These calculated values have been blurred a little, so none is exact

Formula	Symmetry	Case	Theory	Remark	Result
GeO2	-	N substituting O and migrating via a O vacancy [-1], α-quartz	approximate r2SCAN	At the highest saddle the closed shell isn't the lowest electronic state	activation energy for migration (in all three dimensions) 3.66 eV
Y2O3	Ia-3	interstitial F diffusion, bixbyite, charge -1	approximate r2SCAN	-	rate-limiting migration barrier (in all three dimensions) 1.83 eV
BN	-	interstitial Pd atom, q = 0, hexagonal	approximate r2SCAN	-	migration barrier (within the (0 0 1) plane) 0.38 eV